Estimates for ideal, clean interfaces

Formula, Functional, Remark, Result
Sr(111) deposited on MgB2(10−11), surrogate r2SCAN+rVV10, "this method has passed no lab check, and failed one on pairs that react", separation work 1.54 J/m²
La(001) on BeAl2O4(100) (olivine structure), surrogate r2SCAN+rVV10, this method failed a lab check: a work of adhesion's change between two substrates, separation work 2.06 J/m²
Bi(0001) on ZrO2(001) (tetragonal zirconia structure), surrogate r2SCAN+rVV10, this method failed a lab check: a work of adhesion's change between two substrates, separation work 0.34 J/m²
V2O5(001) (P2_1/m) with a V(110) (Im-3m) overlayer, surrogate r2SCAN+rVV10, this method failed a lab check: work of separation, ideal work of separation (W_sep) 4.63 J/m²
NbIr3(100) (Pm-3m) with a PtGe2(010) (Pnnm) overlayer, surrogate r2SCAN+rVV10, -, ideal work of separation (W_sep) 3.63 J/m²
CsS(010) (Immm) with a Li2ZrF6(10-10) (P-31m) overlayer, surrogate r2SCAN+rVV10, -, ideal work of separation (W_sep) 0.31 J/m²
P4/mmm FePd(101) on Fm-3m LiBr(100), surrogate r2SCAN+rVV10, this method failed a lab check: work of separation, ideal work of separation (W_sep) 0.5 J/m²
GaN(0001)A (P6_3mc) with a RuB2(100) (Pmmn) overlayer, surrogate r2SCAN+rVV10, this method failed a lab check: work of separation, ideal work of separation (W_sep) 2.97 J/m²
AgScSe2(10-10) (P-3m1) with a CaF2(111) (Fm-3m) overlayer, surrogate r2SCAN+rVV10, -, ideal work of separation (W_sep) 0.69 J/m²
TiN(001) deposited on BaF2(111), surrogate r2SCAN+rVV10, this method failed a lab check: a work of adhesion's change between two substrates, separation work 0.64 J/m²
R-3m PtCoO2(01-12) on Fm-3m Pd(100), surrogate r2SCAN+rVV10, -, ideal work of separation (W_sep) 2.42 J/m²
P21/m Pt6Si5(001) on Fm-3m Rb2PtCl6(111), surrogate r2SCAN+rVV10, this method failed a lab check: work of separation, ideal work of separation (W_sep) 0.66 J/m²